Output of a DFT surrogate for real and hypothetical materials (not simulated directly)

Task: estimate the ML-r²SCAN result for Sr6Y2Mg3Cu (P4/mmm).
Answer: sunlight absorbed by an opaque piece 38.1 %

Task: estimate the ML-r²SCAN result for Zn2Ni4Pt5 (P2/m).
Answer: sunlight absorbed by an opaque piece 31.0 %

Q: What does ML-r²SCAN give for Ru4Pd2Sn2Zn10Mg3 (I-4m2)?
A: The sunlight absorbed by an opaque piece is 46.4 %.

Task: estimate the ML-r²SCAN result for LaH2 (Fm-3m).
Answer: sunlight absorbed by an opaque piece 58.5 %

Q: What does ML-r²SCAN give for Au9Bi6Cr3Al2La (Imm2)?
A: The sunlight absorbed by an opaque piece is 38.9 %.

Q: What does ML-r²SCAN give for Al2Mg2Ni3 (C2/m)?
A: The sunlight absorbed by an opaque piece is 37.3 %.

Task: estimate the ML-r²SCAN result for AuNbTiHf (P4mm).
Answer: sunlight absorbed by an opaque piece 37.5 %

Task: estimate the ML-r²SCAN result for Hf2CaN (R-3m).
Answer: sunlight absorbed by an opaque piece 49.0 %

Q: What does ML-r²SCAN give for HoGaAl4 (Cmcm)?
A: The sunlight absorbed by an opaque piece is 26.3 %.

Task: estimate the ML-r²SCAN result for Si3Bi (I4/mmm).
Answer: sunlight absorbed by an opaque piece 35.3 %

Task: estimate the ML-r²SCAN result for IrNi2Mo (I-4m2).
Answer: sunlight absorbed by an opaque piece 35.3 %

Task: estimate the ML-r²SCAN result for Rh3Ge5 (Imm2).
Answer: sunlight absorbed by an opaque piece 45.8 %